| Formula | Space group | Theory | Result |
|---|---|---|---|
| RbZnPO4 | Pna21 | ML-r²SCAN | electronic permittivity 2.48 |
| AuO$_2$NH$_2$Br | P-1 | ML-r2SCAN and r2SCAN+rVV10 | electronic permittivity 5.06 |
| Mg3Cd2HgSe6 | Pbca | ML-r2SCANh | electronic permittivity 5.29 |
| TaKO$_3$ | P-31c | ML-HSE | electronic permittivity 3.36 |
| TiY$_2$P$_2$O$_8$ | Cm | ML-r2SCAN+U and HSE06 | electronic permittivity 3.58 |
| SnBe$_2$SiAs$_4$ | I-4 | ML-r²SCAN | electronic permittivity by r2SCAN 10.7 |
| ZnGaV2O8 | P-1 | ML-HSE06, on the structure from r2SCAN+U | electronic permittivity 4.46 |
| Mg$_2$As$_2$O$_7$ | C2/m | ML-r²SCAN | electronic permittivity by r2SCAN 3.01 |
| LiGeYO3 | P63 | ML-HSE | electronic permittivity 3.82 |
| MgBa$_2$F$_6$ | I4/mmm | ML-HSE | electronic permittivity 2.35 |
| Al4Se3S | P63mc | ML-r2SCAN and r2SCAN+rVV10 | electronic permittivity 5.77 |
| Zr$_2$ThGeO$_8$ | Cm | ML-r²SCAN | electronic permittivity by r2SCAN 4.56 |
| LiClO$_4$ | Cmcm | ML-r²SCAN | electronic permittivity 2.39 |
| Na2Mg2OS2 | P3c1 | ML-r2SCAN and r2SCAN+rVV10 | electronic permittivity 3.59 |
| Rb$_2$Ba$_2$C$_3$O$_9$ | I2$_1$3 | ML-HSE | electronic permittivity 2.49 |
| LiB$_2$TaN$_4$ | Pmn2$_1$ | ML-r²SCAN | electronic permittivity 6.14 |
| SrN$_6$ | Fddd | ML-r²SCAN | electronic permittivity by r2SCAN 2.81 |
| Al2SeF4 | Cmcm | ML-HSE | electronic permittivity 2.84 |
| DyCd3Si6P5 | P21/c | ML-r²SCAN | electronic permittivity 12.7 |
| NbY$_2$LaO$_7$ | Cmcm | ML-HSE | electronic permittivity 4.23 |
| LaTaO$_6$Te | P-4m2 | ML-HSE | electronic permittivity 4.18 |
| SnTaK$_3$Cl$_2$F$_8$ | P1 | ML-r²SCAN | electronic permittivity 2.45 |
| Na2PdS2 | Cmc21 | ML-r²SCAN | electronic permittivity by r2SCAN 6.12 |
| GaH$_3$ | Pm-3m | ML-r2SCAN+U and HSE06 | electronic permittivity 4.60 |